Q: What does ML-r²SCAN with HSE06 band edges give for nitrogen substituting for tellurium (N_{Te}) in silver cadmium thallium telluride (AgCd₂TlTe₄) (I4̄2m) (remark: further charges may be stable)?
A: The transition level ε(0/-) measured from the VBM is 0.04 eV.

Q: What does ML-DD-RSH-CAM give for a fluorine vacancy (V_{F}) in barium gallium fluoride (Ba₃GaF₉) (Pnma) (remark: further charges may be stable)?
A: The transition level ε(0/-) measured from the VBM is 9.34 eV.

Q: What does ML-r²SCAN with HSE06 band edges give for Ti on Se's site in YBeCd4PSe8 (F-43m) (remark: further charges may be stable)?
A: The transition level ε(0/-) measured from the VBM is 1.22 eV.

Q: What does ML-r²SCAN+rVV10 with HSE06 band edges give for a hydrogen vacancy (V_{H}) in barium platinum hydride (Ba₂PtH₄) (Pnma) (remark: further charges may be stable)?
A: The transition level ε(0/-) measured from the VBM is 1.80 eV.

Task: estimate the ML-DD-RSH-CAM result for interstitial N in Zr3BN5 (Pbam) (remark: further charges may be stable).
Answer: transition level ε(0/-) measured from the VBM 1.23 eV

Q: What does ML-r²SCAN with HSE06 band edges give for phosphorus substituting for selenium (P_{Se}) in manganese selenide (MnSe₄) (Cc) (remark: further charges may be stable)?
A: The transition level ε(0/-) measured from the VBM is 0.68 eV.

Task: estimate the ML-DD-RSH-CAM result for tin substituting for arsenic (Sn_{As}) in potassium lithium indium arsenide (K₂LiInAs₂) (Cmce) (remark: further charges may be stable).
Answer: transition level ε(0/-) measured from the VBM 0.97 eV

Task: estimate the ML-r²SCAN+rVV10 with HSE06 band edges result for antisite germanium on the sulfur sublattice (Ge_{S}) in GeS (R3m) (remark: further charges may be stable).
Answer: transition level ε(0/-) measured from the VBM 0.17 eV